Learned estimates of DFT results for known or invented materials (not simulated directly):

Within ML-r²SCAN, TlAsTiO6 in P312 is found to have a c-axis hole mass m_h,c of 1.53 m_e. RbBaF3 in Pm-3m was studied in ML-r²SCAN, where its dE_g/dP equals 46 meV/GPa. Within ML-r2SCAN+rVV10, against HSE06's band edges, Cu_Cd in CdAlAsSe in R3m is found to have a deepest defect level measured from the nearest band edge of 0.84 eV. N12H11ClAlO in P21 was studied in ML-r2SCAN+SOC, where its r2SCAN band gap with spin-orbit coupling equals 2.06 eV. C12O12BBrCdN8 in P4/n was studied in ML-r2SCAN+rVV10, where its gap to the next-higher conduction band equals 0.01 eV. Co3IrAl4 in P4/mmm was studied in ML-r²SCAN, where its root-mean-square Fermi velocity equals 5.77 ×10⁵ m/s. Cu3S2Cl2 in P2/m was studied in ML-r²SCAN, where its electronic density of states at the Fermi level N(E_F) equals 0.325 per eV per atom. SrCa2SnS4 in P2/m was studied in ML-r2SCAN+rVV10, where its T_D derived from the average phonon frequency equals 320 K. Within ML-r²SCAN, Hf4InAlN2 in P-6m2 is found to have a stiffness coefficient c12 of 77 GPa. Within ML-r2SCAN+U, Mn2InGaO6 in R3 is found to have a magnetic ordering temperature in the mean-field approximation of 241 K. Within ML-r²SCAN, Y3Ru2In in P4/mmm is found to have an imaginary dielectric function ε_2(633 nm) of 16.0. Within ML-r²SCAN, Hf4CuAu3 in Pmm2 is found to have a universal anisotropic index of 3.9.